Predictions of a model fitted to DFT for materials that may not exist

| compound | symmetry | case | theory | remark | result |
|---|---|---|---|---|---|
| a-SiO2/a-HfO2 interface with Ba–Al oxide interlayer (cation ratio 75:25) | - | - | ML-DFT-r2SCAN | a learned potential made the glass; this method failed a lab check; the HfO2 is largely crystalline | threshold voltage shift -1.076 V |
| Ge7Sb30Se63 glass | - | - | ML-r2SCAN+rVV10 | a learned potential made the glass | energy of formation ΔEf -0.18 eV per atom |
| orthorhombic As2CsSe3 | No. 62 | substitutional silicon impurity at the selenium site | ML-r2SCAN+rVV10 with HSE06 band edges | further charges may be stable | charge-state transition level (0/−1) referenced to the VBM 1.18 eV |
| junction between In0.8125Al0.1875P and Hg0.125Cd0.8125Mg0.0625Se grown on GaSb(110) | - | - | ML-HSE06+SOC | this method failed a lab check | VBM of In0.8125Al0.1875P relative to Hg0.125Cd0.8125Mg0.0625Se 0.44 eV |